Surrogate-model predictions for known or invented materials (not calculations)

Q: What does ML-r²SCAN give for the interchange of one B atom and one La atom in La6BO12 (R-3, no. 148) (charge: 0)?
A: The formation energy of a close antisite pair is 3.27 eV.

Task: estimate the ML-r²SCAN result for FeB4 on InAlP2(001).
Answer: areal energy density of the interface 1.72 J m⁻²

Q: What does ML-r²SCAN give for Zn2Ti3O8 (C2/m)?
A: The isotope-pure κph at T = 300 K, averaged over directions (BTE, r2SCAN) is 3.9 W/mK.

Q: What does ML-r²SCAN give for a neutral O vacancy in Ba3ZnMoRu2O11 (P63mc) (O-rich)?
A: The E_form is 3.35 eV.

Task: estimate the ML-HSE06 result for BaBe2(AsO4)2 (P-1, no. 2).
Answer: high-frequency relative permittivity 2.82

Task: estimate the ML-r2SCAN+rVV10 result for Sc2In3Al3S12 (P312, no. 149) (T = 300 K).
Answer: lattice contribution to thermal conductivity in the isotopically pure limit 3.3 W/mK

Q: What does ML-r2SCAN with HSE06 band edges give for Li on Ca's site in Ca2SnO4 (Pbam) (remark: further charges may be stable)?
A: The (0/−) acceptor level above the valence band is 1.22 eV.

Q: What does ML-r2SCAN+rVV10 with HSE06 band edges give for RbF (100) contacted by Al (110) (remark: this method failed a lab check)?
A: The barrier height ΦBn is 1.28 eV.

Task: estimate the ML-r²SCAN result for the Ga3SnB8Rh10(1 1 5) surface (Fmmm, no. 69).
Answer: surface energy 1.38 J m⁻²

Task: estimate the ML-r2SCAN+rVV10 result for Pt(001) on MgCO3(10−14) (calcite structure) (remark: this method failed a lab check).
Answer: reversible work per unit area to separate the interface into two free surfaces 0.61 J m⁻²

Q: What does ML-r2SCAN+rVV10 give for the Ni3P (110)/hexagonal Si3N4 (10-10) interface, fit 2 (remark: this method failed a lab check)?
A: The work per unit area to separate the interface into two free surfaces is 2.23 J m⁻².

Q: What does ML-RPBE give for the (010) surface of HfNbSe (Pmmm)?
A: The E_ads(O) from RPBE is -0.10 eV.